{"formula": "magnesium monoiodide", "sg": "P6_3/mmc, #194", "xc": "ML-r2SCAN+rVV10", "E_f [eV per atom]": -0.7}
{"formula": "CaPTe3", "sg": "P2_1/c, #14", "case": "S dopant on a P site", "xc": "ML-r2SCAN+rVV10 with HSE06 band edges", "remark": "further charges may be stable", "acceptor level (-/0) above E_v [eV]": 1.2}
{"formula": "tungsten molybdenum telluride W2MoTe6", "sg": "Cmcm, #63", "case": "(010) surface plane", "xc": "ML-r2SCAN+rVV10", "surface energy [J m-2]": 0.2}
{"formula": "Pb3ZrTh2O9", "sg": "Cm", "case": "Th vacancy, in the growth that favours it most", "xc": "ML-r2SCAN with HSE06 band edges", "remark": "further charges may be stable", "formation energy ΔE_f with the Fermi level at the center of the bandgap [eV]": 1.0}
{"formula": "NbC(100)/1L phosphorene contact", "xc": "ML-r2SCAN+rVV10 with HSE06 band edges", "remark": "this method failed a lab check", "n-type Schottky barrier height [eV]": 0.2}
{"formula": "Ti3B4C2", "sg": "R-3m", "xc": "ML-DFT-r2SCAN", "G-modulus [GPa]": 230}
{"formula": "Bi3Ba/a-HfSiO4 gate stack, interfacial oxygen 2 nm⁻²", "xc": "ML-DFT-r2SCAN", "remark": "a learned potential made the glass", "unrelaxed W_sep [J m-2]": 1.4}
{"formula": "cesium calcium selenide CsCa4Se4", "sg": "Amm2, #38", "xc": "ML-DFT-r2SCAN", "predicted band gap E_g [eV]": 0.0}
{"formula": "barium zinc oxysulfide", "sg": "P3m1, #156", "xc": "ML-DFT-r2SCAN", "remark": "without LO-TO splitting", "highest-frequency Γ mode without LO–TO splitting [cm⁻¹]": 575}
{"formula": "La2ZnZr5", "sg": "Amm2", "xc": "ML-DFT-r2SCAN", "G-modulus [GPa]": 29}
{"formula": "cesium rubidium neptunium oxide Cs2RbNpO5", "sg": "Immm, #71", "case": "(011) surface plane", "xc": "ML-DFT-r2SCAN", "ionization energy [eV]": 3.4}
{"formula": "magnesium technetium germanide Mg2Tc3Ge", "sg": "P6_3/mmc, #194", "xc": "ML-DFT-r2SCAN", "remark": "without LO-TO splitting", "highest-frequency Γ mode without LO–TO splitting [cm⁻¹]": 335}
{"formula": "cesium zinc indium iodide CsZnInI4", "sg": "P2_1/m, #11", "xc": "ML-r2SCAN+rVV10", "effective mass of holes [mₑ]": 1.0}
{"formula": "AgBi5Se7S", "sg": "F-43m", "xc": "ML-DFT-HSE06", "G-modulus [GPa]": 10}
{"formula": "amorphous Hf60Ba20Mg20 oxynitride with 8% N", "xc": "ML-r2SCAN+rVV10", "remark": "a learned potential made the glass", "ΔE_f [eV per atom]": -3.3}
{"formula": "film of V(110) on SiC(110) (zinc blende structure)", "xc": "ML-r2SCAN+rVV10 with HSE06 band edges", "n-type Schottky barrier height [eV]": 0.5}
{"formula": "BaSiN2", "sg": "Cmce, #64", "case": "C dopant on a N site, in the growth that favours it most", "xc": "ML-r2SCAN with HSE06 band edges", "remark": "further charges may be stable", "formation energy ΔE_f with the Fermi level at the center of the bandgap [eV]": 1.1}
{"formula": "Na4Se3Sb", "sg": "P3m1, #156", "xc": "ML-DFT-r2SCAN", "effective mass of holes [mₑ]": 1.6}
{"formula": "Si2TcO6", "sg": "Pnnm, #58", "xc": "ML-DFT-HSE06", "predicted band gap E_g [eV]": 3.2}
{"formula": "ZnS/Si0.5Ge0.5 on ZnSe(110)", "xc": "ML-HSE06 + SOC", "remark": "this method failed a lab check", "conduction band lineup (second layer measured from the first layer) [eV]": 0.0}
{"formula": "Cd3Fe3NbSi2O14", "sg": "P321", "case": "(10-10) surface", "xc": "ML-DFT-r2SCAN", "ionization energy [eV]": 6.7}
{"formula": "Sc2SiP", "sg": "Cmcm, #63", "case": "(111) surface plane", "xc": "ML-DFT-r2SCAN", "E_vac − E_F [eV]": 4.0}
{"formula": "film of Co(0001) on SrHfO3(001) (orthorhombic perovskite type)", "xc": "ML-r2SCAN+rVV10 with HSE06 band edges", "n-type Schottky barrier height [eV]": 2.0}
{"formula": "AlTl3In7O9F9", "sg": "I-4c2, #120", "xc": "ML-DFT-r2SCAN", "compression modulus [GPa]": 86}
{"formula": "amorphous germanium-antimony-tellurium-sulfur (6 at.% Ge, 6 at.% Sb, 69 at.% Te and 19 at.% S)", "xc": "ML-r2SCAN+rVV10", "remark": "a learned potential made the glass", "ΔE_f [eV per atom]": 0.0}
{"formula": "amorphous Te79W11Bi10 oxide", "xc": "ML-DFT-r2SCAN", "remark": "a learned potential made the glass", "low-frequency dielectric constant": 25}
{"formula": "Ti10Al3Bi3 intermetallic", "sg": "P-62m, #189", "case": "(10-10) surface plane", "xc": "ML-DFT-r2SCAN", "E_vac − E_F [eV]": 4.3}
{"formula": "Nb2CS2/1L SnSe contact", "xc": "ML-r2SCAN+rVV10", "unrelaxed work of adhesion [J m-2]": 0.4}
{"formula": "ordered Ga0.25Al1.75O3", "sg": "R-3, #148", "xc": "ML-DFT-r2SCAN", "compression modulus [GPa]": 255}
{"formula": "Pu2Fe4Cu2Te8Se3", "sg": "P4mm, #99", "xc": "ML-DFT-HSE06", "predicted band gap E_g [eV]": 0.1}
{"formula": "cobalt scandium oxide CoScO3", "sg": "R-3c, #167", "xc": "ML-r2SCAN+U", "static relative permittivity": 17}
{"formula": "PbGe0.5Ti0.5O3/BiIn0.75Sc0.25O3 interface, (001) orientation, at the in-plane lattice constant of LaScO3", "xc": "an ML model of a dielectric-dependent hybrid + SOC", "remark": "this method failed a lab check", "conduction band lineup (second layer measured from the first layer) [eV]": 0.6}